A fitted model's guesses (not first-principles results):

Q: What does ML-r2SCAN on a learned potential's paths give for Hf vacancy hopping in Hf7Ta14AlAu7 in P63mc (path: the easiest)?
A: The migration energy is 1.67 eV.

Q: What does ML-r2SCAN on a learned potential's paths give for O migration by the vacancy mechanism in La2O(CN2)2 in C2/c (charge: -2, path: the easiest)?
A: The migration energy is 1.47 eV.